Q: What does ML-HSE06 with spin–orbit coupling give for Ga0.4375Al0.5625As/AlAs, (001) orientation, at the in-plane lattice constant of GaAs (remark: this method failed a lab check)?
A: The CBM of AlAs relative to Al0.5625Ga0.4375As is -0.25 eV.

Task: estimate the ML-HSE06 with spin–orbit coupling result for Al0.875Ga0.125As/InAs0.9375Sb0.0625 on In0.25Al0.75As(001) (remark: this method failed a lab check).
Answer: VBM of Al0.875Ga0.125As relative to InAs0.9375Sb0.0625 -0.76 eV

Task: estimate the ML-DFT-r2SCAN result for Be3Pt/Al2O3 (remark: a learned potential made the glass).
Answer: unrelaxed work of separation 2.92 J m-2

Task: estimate the ML-r²SCAN+U result for Ti4MgO8 (No. 6).
Answer: formation energy -3.19 eV atom⁻¹

Q: What does ML-DFT-r2SCAN give for a neutral Ba vacancy in Ba2In2B4O11 (No. 15) (in the barium-rich limit)?
A: The E_form is 10.29 eV.

Task: estimate the ML-r²SCAN+rVV10 with HSE06 band edges result for Pm-3m PrCd(100) on P-43m Cu3TaS4(100) (remark: this method failed a lab check; 4f levels left out).
Answer: Schottky barrier to the conduction band 0.86 eV

Task: estimate the ML-r²SCAN+U and HSE06 result for RuCs2F6 (No. 26).
Answer: ε∞ 2.29

Task: estimate the ML-DFT-r2SCAN result for TlAsPS7 (I-4) (remark: without LO-TO splitting).
Answer: highest optical phonon frequency at Γ 579 cm-1

Task: estimate the ML-DFT-r2SCAN result for amorphous In0.67Si0.27Sr0.03Y0.03Ox (remark: a learned potential made the glass).
Answer: formation energy per atom -2.37 eV atom⁻¹

Q: What does ML-r²SCAN+rVV10 give for P-6m2 MoP(10-10) on R-3 Pd20Te7(10-11) (remark: this method failed a lab check)?
A: The work of separation per unit area is 2.54 J m-2.

Task: estimate the ML-DFT-r2SCAN result for S-doped Ru at 400 K.
Answer: ΔG_seg (bulk → GB) -1.71 eV

Task: estimate the ML-r²SCAN+U and PBEsol+U result for Ni4V2AlCaP3O20 (No. 74).
Answer: ε(0) 13.7

Q: What does ML-HSE06 with spin–orbit coupling give for GaSb0.5As0.5/CdSe0.25S0.75, (001) orientation, at the in-plane lattice constant of InAs (remark: this method failed a lab check)?
A: The VBM of GaAs0.5Sb0.5 relative to CdS0.75Se0.25 is 1.51 eV.

Q: What does ML-r²SCAN+rVV10 with HSE06 band edges give for Mg(0001) on WO3(001)?
A: The Schottky barrier to the conduction band is -0.01 eV.

Q: What does ML-r²SCAN+D3 give for amorphous Ga17Si9Te74 (remark: a learned potential made the glass)?
A: The formation energy per atom is -0.07 eV atom⁻¹.

Q: What does an ML model of a learned potential give for amorphous silicon yttrium oxynitride (Si0.8Y0.2O0.95N0.633)?
A: The density (d) is 3.23 g/cc.